Approximate values: calculated results with some random noise added.

Approximate HSE06 hybrid DFT | an Al-on-Hf substitution paired with a La-on-Hf substitution in monoclinic ZrHfO4 (Pc, an ordered alloy) (remark: the host may rearrange around Al_Hf–La_Hf(+1); the host may rearrange around Al_Hf–La_Hf(0)) | transition level above valence band (+1/0) | 0.28 eV
With exchange and correlation described by approximate r²SCAN+rVV10 with HSE06 band edges, the conduction offset (film less substrate) for Fm-3m MgSe(100) on I-43d Th3P4(100) is 0.63 eV.
For O replacing As at the interface between In0.5Al0.5As and the In0.5Ga0.5As(001) substrate (1.44×10¹⁴ per cm²), the approximate HSE06 hybrid DFT segregation energy (from the interior of In0.5Ga0.5As) is -1.02 eV.
Our approximate r²SCAN (VASP, unrelaxed, k points: 4, spin orbit: False) estimate of the segregation energy from the bulk for substitutional B on Si site 1 (3 Hf and 2 Si neighbors) in the film of the amorphous Hf0.50Si0.50/Si contact (sample 3) is about -0.48 eV.
Evaluating the binding energy (positive if they attract) (between neutral defects) for a Sc-on-Ga substitution paired with a N-site vacancy in wurtzite GaN (P63mc) with approximate HSE06 hybrid DFT gives about -0.1 eV.
Based on approximate HSE06 hybrid DFT, the transition level above valence band (0/-1) for a Sc-on-Hf substitution paired with a Sn-on-Hf substitution in monoclinic HfO2 is estimated at about 0.65 eV.
For ZrRu2 on Si(110) (remark: this method failed its lab check), we find the approximate r²SCAN with HSE06 band edges hole barrier to be about 1.13 eV.
Approximate r2SCAN meta-GGA puts the free energy of segregation to grain boundaries for arsenic in ruthenium at 550 K at -0.96 eV.
At the approximate r2SCAN meta-GGA level, the segregation energy (from the interior of Al0.25Ga0.75As) for Sb replacing As at the interface between Al0.25Ga0.75As and the GaAs(001) substrate (1.56×10¹⁴ per cm²) is -0.1 eV.
For Y migration by the vacancy mechanism in BAs (F-43m, zinc-blende, on B's site, paired with a vacancy of B, charge -3) (remark: In r2SCAN the search met a form with two or more host atoms on other elements' sites, 1.8 eV under the path's top), the migration barrier (in all three dimensions) expected from approximate HSE06 hybrid DFT is 3.80 eV.
In the case of the Si0.5Ge0.5/Si(111) heterojunction with Se on an interfacial Ge or Si site (1.95×10¹⁴ per cm²) (remark: the alloy is an ordered stand-in), the partition energy (inside Si0.5Ge0.5 less inside Si) from approximate r2SCAN meta-GGA is -0.05 eV.
Checked the approximate HSE06 hybrid DFT partition energy (inside In0.5Al0.5P less inside In0.5Ga0.5P) for Te in place of P at the interface of In0.5Al0.5P on In0.5Ga0.5P(001) (1.55×10¹⁴ per cm²) and got 0.1 eV.
The entry for Tl_Ge or Tl_Si at the interface between Si and the Si0.75Ge0.25(001) substrate (1.66×10¹⁴ per cm²) (remark: the alloy is an ordered stand-in) records the approximate HSE06 hybrid DFT partition energy (inside Si less inside Si0.75Ge0.25) as about 0.10 eV.
